Machine-learning estimates for known or invented materials (not calculations).

Calculations on intermetallic LaYCuNi [P2/c] with ML-DFT (r2SCAN) yield a reflectivity at the bottom of the spectral dip of 48.3 %.

Calculations on intermetallic Rb3Sc9AlCu3 [R3m] with ML-DFT (r2SCAN) yield a reflectivity at the bottom of the spectral dip of 43.7 %.